Machine-learning estimates, not calculations

4H-SiC, (Sn(C) + Si(i)) complex
functional: estimated HSE06 hybrid DFT
remark: shallow levels aren't counted
transition level above valence band (+2/+1): 2.12 eV

h-BN (P63/mmc), Ag on B's site next to N on B's site
functional: ML-HSE06 hybrid DFT
remark: shallow levels aren't counted
transition level above valence band (-1/-2): 4.1 eV

zincite (ZnO), (Ag(Zn) + V(O)) complex
functional: surrogate HSE06 hybrid DFT
remark: shallow levels aren't counted
transition level above valence band (+2/+1): 0.17 eV

wurtzite AlN (P63mc), La on Al's site next to interstitial Cl
functional: ML-estimated HSE06 hybrid DFT
remark: shallow levels aren't counted
transition level above valence band (+2/+1): 0.03 eV

hexagonal La2O3, (Re(La) + N(i)) complex
functional: estimated HSE06 hybrid DFT
remark: shallow levels aren't counted
transition level above valence band (+1/0): 3.41 eV

zinc-blende SiGe (F-43m), interstitial F next to interstitial Mn, an ordered alloy
functional: surrogate HSE06 hybrid DFT
remark: shallow levels aren't counted
transition level above valence band (+1/0): 0.5 eV

wurtzite GaN (P63mc), La on Ga's site next to interstitial N
functional: estimated HSE06 hybrid DFT
remark: shallow levels aren't counted
transition level above valence band (+1/0): 1.73 eV

monoclinic ZrO2 (P21/c), Li on Zr's site next to interstitial Be
functional: surrogate HSE06 hybrid DFT
remark: shallow levels aren't counted
transition level above valence band (-1/-3): 5.16 eV

anatase TiO2 (No. 141), (C(Ti) + F(O)) complex
functional: ML-predicted HSE06 hybrid DFT
remark: shallow levels aren't counted
transition level above valence band (+2/+1): 0.66 eV

rhombohedral perovskite LaAlO3, (Li(La) + Si(La)) complex
functional: ML-predicted HSE06 hybrid DFT
remark: shallow levels aren't counted
transition level above valence band (+1/-1): 0.72 eV

tetragonal SnO, (Ga(Sn) + Hf(Sn)) complex
functional: ML-predicted HSE06 hybrid DFT
remark: shallow levels aren't counted
transition level above valence band (0/-1): 0.22 eV

monoclinic HfO2 (No. 14), (Li(i) + N(i)) complex
functional: surrogate HSE06 hybrid DFT
remark: shallow levels aren't counted
transition level above valence band (0/-2): 3.43 eV